Estimated by a model fitted to DFT

Task: estimate the surrogate r2SCAN+rVV10 result for a body-centered cubic W(111)/full-Heusler Co2FeAl(110) junction.
Answer: separation work 4.42 J/m2

Q: What does surrogate r2SCAN+rVV10 give for a B2 NdHg(100)/orthorhombic Ag3Sn(001) junction?
A: The separation work is 2.05 J/m2.